Estimates from a network trained on simulations (not calculations):

[ML-DFT-r2SCAN] Fe14 Ga29 V2 (Ama2, no. 40): G = 63 GPa